ML estimates (not simulated directly):

Calculations on Zr5Si3 on O-terminated diamond(001) with ML-DFT-r2SCAN yield an interface energy of -4.53 J/m².
With ML-DFT-r2SCAN, we obtain for the InGaP2(110)/Mo3Si interface an interface energy of 1.31 J/m².
With ML-DFT-r2SCAN, we obtain for the ZnTe(110)/PdSb interface an interface energy of 0.74 J/m².
With ML-DFT-r2SCAN, we obtain for ErBi on ZnS(001) an interface energy of -0.79 J/m².
Calculations on the BP(001)/CrGe interface with ML-DFT-r2SCAN yield an interface energy of 1.66 J/m².
Calculations on the CdSe(0001)/Lu5Si3 interface with ML-DFT-r2SCAN yield an interface energy of -1.42 J/m².
Calculations on the 3C-SiC(001)/AuGa2 interface with ML-DFT-r2SCAN yield an interface energy of 1.37 J/m².
With ML-DFT-r2SCAN, we obtain for the F-terminated diamond(111)/Ni3B interface an interface energy of -3.21 J/m².
Calculations on the GaSb(110)/Sc3CoC4 interface with ML-DFT-r2SCAN yield an interface energy of 0.18 J/m².
With ML-DFT-r2SCAN, we obtain for the GaAs(001)/Mo3S4 interface an interface energy of 0.72 J/m².
With ML-DFT-r2SCAN, we obtain for the InAlP2(001)/ZrB12 interface an interface energy of 1.27 J/m².
With ML-DFT-r2SCAN, we obtain for the c-BN(110)/PdH interface an interface energy of 2.78 J/m².
Calculations on the InGaP2(001)/ZrGe2 interface with ML-DFT-r2SCAN yield an interface energy of -0.10 J/m².
With ML-DFT-r2SCAN, we obtain for the AlAs(110)/LaZn4 interface an interface energy of 0.17 J/m².
With ML-DFT-r2SCAN, we obtain for Zr5Te4 on Si(111), with segregated W an interface energy of 0.67 J/m².
With ML-DFT-r2SCAN, we obtain for the In2AsP(001)/Nb interface an interface energy of -0.48 J/m².
Calculations on the AlGaN2(0001)/LaRu2 interface with ML-DFT-r2SCAN yield an interface energy of 0.39 J/m².
With ML-DFT-r2SCAN, we obtain for the ZnS(001)/ZrRh3 interface an interface energy of 0.27 J/m².
With ML-DFT-r2SCAN, we obtain for the AlN(0001)/Au2Ga interface an interface energy of 1.32 J/m².
Calculations on Mg2Au on ZnSe(110) with ML-DFT-r2SCAN yield an interface energy of -0.06 J/m².
Calculations on the Ga2AsP(110)/YCu2 interface with ML-DFT-r2SCAN yield an interface energy of -0.80 J/m².
Calculations on MgAg on AlGaN2(10-10) with ML-DFT-r2SCAN yield an interface energy of 0.99 J/m².
Calculations on the β-Ga2O3(001)/TaPt2 interface with ML-DFT-r2SCAN yield an interface energy of 1.47 J/m².
With ML-DFT-r2SCAN, we obtain for the Si(001)/Y5Sn3 interface, with segregated Y an interface energy of 0.04 J/m².
With ML-DFT-r2SCAN, we obtain for the ZnSe(001)/V3Pd interface an interface energy of 0.86 J/m².
With ML-DFT-r2SCAN, we obtain for the AlN(000-1)/Nb3Pt interface an interface energy of 2.32 J/m².
Calculations on the AlN(0001)/YNi interface with ML-DFT-r2SCAN yield an interface energy of 1.34 J/m².
With ML-DFT-r2SCAN, we obtain for the Ge(001)/WN interface an interface energy of -0.74 J/m².
With ML-DFT-r2SCAN, we obtain for the SiGe(110)/NbS interface an interface energy of 0.53 J/m².
With ML-DFT-r2SCAN, we obtain for the Si(111)/ErAu interface, with segregated Sr an interface energy of 0.19 J/m².
Calculations on the ZnO(000-1)/Ti3Au interface with ML-DFT-r2SCAN yield an interface energy of -3.98 J/m².
Calculations on the Si(001)/Rh3Te2 interface, with segregated Ge with ML-DFT-r2SCAN yield an interface energy of -0.53 J/m².